Output of a DFT surrogate for materials that may not exist (not simulated directly)

[ML-DFT (r2SCAN)] Y2Cu3PAl4 (P-4m2): lowest plasmon energy = 15 eV